compound; space group; system; method; mean tensile surface stress (τ11 + τ22)/2 [N/m]
(001) NaGaMo2O8 surface; C2/m, no. 12; -; ML-r2SCAN; -0.2
Ta4AlGa3As; P-6m2; (10-10) surface; ML-r2SCAN; 3.0
(0001) BaSr2ZnSi2O8 surface; P-3m1, no. 164; -; ML-r2SCAN; 0.8
Cr2S3 (chromium(III) sulfide); P-31c, no. 163; (10-11) slab; ML-r2SCAN; 0.6
(01-12) MgSc2 surface; R-3m, no. 166; -; ML-r2SCAN; 0.8
(0001) Bi6WO12 surface; R-3, no. 148; -; ML-r2SCAN; 0.7
(10-11) Ho5Tl3 surface; P63/mcm, no. 193; -; ML-r2SCAN; 0.4
CaAl2Ge2; I4/mmm; (001) surface; ML-r2SCAN; 0.5
Cu2InBS4; I-42m; (101) surface; ML-r2SCAN+rVV10; -0.3
(100) La4Sn3Al surface; P4/mmm, no. 123; -; ML-r2SCAN; 0.7
Y3CrO6; R-3; (01-12) surface; ML-r2SCAN+U; 0.3
Ca2GeO4 (calcium orthogermanate); P21/c, no. 14; (10-1) slab; ML-r2SCAN; 0.6